These calculated values have been blurred a little, so none is exact

According to approximate HSE06, N on O's site next to S on O's site in β-Ga2O3 (space group C2/m) has a binding energy when E_F lies at the conduction band's bottom of -0.15 eV.
According to approximate r2SCAN, diffusing Pd interstitials carrying total charge 0 in Sc2O3 (bixbyite) has a diffusion barrier (in all three dimensions) of 1.07 eV.
According to approximate HSE06, interstitial S diffusion in Si3N4 (space group P63/m) (β-phase, charge 0) has a migration barrier (along [0 0 1]) of 1.16 eV.
At the approximate HSE06 level, the O_i defect paired with the W_In substitutional defect at nearest-neighbour distance in InGaZnO4 (space group P2/m) (an ordered alloy) (remark: the host may rearrange around W_In–O_i(0)) shows a +1/0 thermodynamic level (from VBM) of 3.02 eV.